Compound, Theory, Electron Schottky barrier [eV]
Be(0001) on a Ta2O5(100) substrate, ML-r2SCAN+rVV10 with HSE06 band edges, 0.76
CuAu(101) on CeO2(111) (fluorite structure), ML-r2SCAN+rVV10 with HSE06 band edges, 0.86
Rh(001) on a corundum-type In2O3(0001) substrate, ML-r2SCAN+rVV10 with HSE06 band edges, -0.16
Sb(0001) on a ZnWO4(010) substrate, ML-r2SCAN+rVV10 with HSE06 band edges, 0.86
Mo(110) on a 4H-type SiC(11−20) substrate, ML-r2SCAN+rVV10 with HSE06 band edges, 1.40
Os(0001) on a SrO-terminated SrTiO3(001) substrate, ML-r2SCAN+rVV10 with HSE06 band edges, 1.75
Cd(0001) on a LaInO3(001) substrate, ML-r2SCAN+rVV10 with HSE06 band edges, 1.46
Au(001) on CaF2(110) (fluorite structure), ML-r2SCAN+rVV10 with HSE06 band edges, 5.32
Sc(0001) on a LiF(001) substrate, ML-r2SCAN+rVV10 with HSE06 band edges, 4.19
In(101) on a ZnTiO3(0001) substrate, ML-r2SCAN+rVV10 with HSE06 band edges, 1.57
Fe(110) on a Mg2SiO4(100) substrate, ML-r2SCAN+rVV10 with HSE06 band edges, 3.05
CoAl(110) on an YPO4(100) substrate, ML-r2SCAN+rVV10 with HSE06 band edges, 3.53
Rh(001) on an AlN(11−20) substrate, ML-r2SCAN+rVV10 with HSE06 band edges, 3.32
Cu3Au(111) on a Sc2Si2O7(110) substrate, ML-r2SCAN+rVV10 with HSE06 band edges, 2.09
Mg(0001) on a CdF2(110) substrate, ML-r2SCAN+rVV10 with HSE06 band edges, -0.16
Cu(001) on a Zr-terminated SrZrO3(010) substrate, ML-r2SCAN+rVV10 with HSE06 band edges, 1.88
Cr(110) on BeAl2O4(100) (olivine structure), ML-r2SCAN+rVV10 with HSE06 band edges, 4.49
Pb(111) on a LaScO3(010) substrate, ML-r2SCAN+rVV10 with HSE06 band edges, 2.66
Fe(110) on ZrO2(210) (polar orthorhombic hafnia structure), ML-r2SCAN+rVV10 with HSE06 band edges, 1.75
Mo(110) on a Ca-terminated CaTiO3(010) substrate, ML-r2SCAN+rVV10 with HSE06 band edges, 0.35
La(111) on a LiTaO3(11−20) substrate, ML-r2SCAN+rVV10 with HSE06 band edges, 0.72
Ru(0001) on a SrO-terminated SrTiO3(001) substrate, ML-r2SCAN+rVV10 with HSE06 band edges, 1.31
Ta(110) on an YTaO4(−111) substrate, ML-r2SCAN+rVV10 with HSE06 band edges, 1.53
W(110) on a Sc2O3(110) substrate, ML-r2SCAN+rVV10 with HSE06 band edges, 1.75
Sc(0001) on TiO2(101) (rutile structure), ML-r2SCAN+rVV10 with HSE06 band edges, 0.35
Sb(0001) on a WO3(001) substrate, ML-r2SCAN+rVV10 with HSE06 band edges, 0.36
AgMg(110) on a SrF2(110) substrate, ML-r2SCAN+rVV10 with HSE06 band edges, 2.30
Nb(110) on a KMgF3(110) substrate, ML-r2SCAN+rVV10 with HSE06 band edges, 2.80
Au(111) on a MgF2(100) substrate, ML-r2SCAN+rVV10 with HSE06 band edges, 3.25
Al(111) on a LiGaO2(010) substrate, ML-r2SCAN+rVV10 with HSE06 band edges, 0.85
Sn(100) on a LaGaO3(100) substrate, ML-r2SCAN+rVV10 with HSE06 band edges, 1.71
Ta(110) on a ZnO(11−20) substrate, ML-r2SCAN+rVV10 with HSE06 band edges, -0.26